A fitted model's guesses for possibly hypothetical materials (not calculations)

Crystal; Symmetry; Case; Theory; Surface energy [J/m²]
Ra9Hg2Se9 (130); Cmcm; -; ML-r2SCAN+rVV10; 0.4
GaAl2CoO6 (100); Pnma; -; ML-r²SCAN; 1.8
Sr2Mo2O7 (001); Ima2; -; ML-r²SCAN; 1.0
LiBaBiS3 (201); Pnma; -; ML-r2SCAN+rVV10; 0.6
SrHfS3; Cmcm; (131) surface; ML-r2SCAN+rVV10; 0.8
HfTiFe3Ga (11-20); R3m; -; ML-r²SCAN; 2.4
Ca3Ga2N4; P212121; (012) surface; ML-r²SCAN; 1.3
Zr16Pt3RhN12 (101); P-4n2; -; ML-r²SCAN; 1.9
ScAu2Zn (111); Fm-3m; -; ML-r²SCAN; 1.2
Ta4Re3C4 (101); I4/mmm; -; ML-r²SCAN; 2.9
YbGa7Al7GeAs16 (001); C2; -; ML-r²SCAN; 0.8
SrH2Te2O8 (11-2); C2/c; -; ML-r2SCAN+rVV10; 0.6
ZrMgSi (100); Pnma; -; ML-r²SCAN; 1.5
AgRuPbCl7 (10-1); P21; -; ML-r2SCAN+rVV10; 0.2
Al3Ge2As3; P21/m; (201) surface; ML-r²SCAN; 0.8
BaC6 (10-10); P63/mmc; -; ML-r²SCAN; 0.8
Ni2IrZn; Pmm2; (100) surface; ML-r²SCAN; 2.0
Sr6Zn5SiPd3 (021); Pmmn; -; ML-r²SCAN; 0.7
Mo4Ga7; P-4c2; (201) surface; ML-r²SCAN; 1.6
Mn3O4 (130); Cmmm; -; ML-r2SCAN+U+rVV10; 1.1
Mg4Hg12Te15Se; Cm; (010) surface; ML-r²SCAN; 0.2
Co2SiO4 (100); Fddd; -; ML-r²SCAN; 0.8
Zr7Ti6CuIr2 (100); I4mm; -; ML-r²SCAN; 1.9
CH3N5OZn (100); Pbcm; -; ML-r²SCAN; 0.2